# Properties predicted by machine learning for known or invented materials (not simulated directly)

1. Rb2Li2NpO4 (C2/m): ML-DFT-r2SCAN hole eff. mass 33 m_e
2. orthorhombic NiSb2(010) on orthorhombic Ag2GeS3(100): ML-r2SCAN+rVV10 with HSE06 band edges (remark: this method failed a lab check) n-SBH 0.5 eV
3. Ba3Lu16Hf6Cu6Se42 (Pnma): ML-DFT-r2SCAN ε(0) 17
4. a-Al-Si-Y-O (cation ratio Al:Si:Y = 63:27:10): ML-DFT-HSE06 (remark: a learned potential made the glass) estimated electronic band gap taking tail states into account 5.5 eV
5. monolayer ZrSe2 on Cu(100): ML-r2SCAN+rVV10 unrelaxed work of separation W_sep 1.1 J m-2
6. CdSe/Hg0.25Cd0.3125Mg0.4375Se heterojunction (substrate: Zn0.125Cd0.875Se(001)): ML-HSE06 with spin–orbit coupling (remark: this method failed a lab check) conduction band offset ΔE_c (positive if lower in CdSe) 0.2 eV
7. FrCsLi2Zn2S4 (I-4m2): ML-DFT-r2SCAN optical dielectric constant calculated with r2SCAN 4.3
8. CaIn2 (P63/mmc), (10-12) slab: ML-RPBE OH adsorption energy using the revised PBE functional of Hammer, Hansen and Nørskov -1.4 eV
9. WCuSeZn (F-43m): ML-DFT-r2SCAN formation energy 0.1 eV/atom
10. Sr7YbO2(O2)7 (Cm): ML-PBE0 estimated bandgap energy 3.9 eV
11. Cs2TiCl2F4 (C2/m): ML-DFT-HSE06 estimated bandgap energy 4.9 eV
12. Hf5Si3 on a Si(111) substrate, with interfacial N: ML-DFT-r2SCAN energy per unit interface area 0.3 J m-2